Surrogate-model predictions

With ML-estimated HSE06, we obtain for a single W atom replacing Hf directly beside the Co_i defect in m-HfO2 a fixed-charge binding energy (q = -1) of 0.82 eV.
Calculations on a nearest-neighbor pair of an extra, interstitial Ni atom and Bi in place of one C atom in 3C-SiC with ML-HSE06 yield a binding energy for Bi_C(+1) + Ni_i(+1) → Bi_C–Ni_i(+2) of -0.14 eV.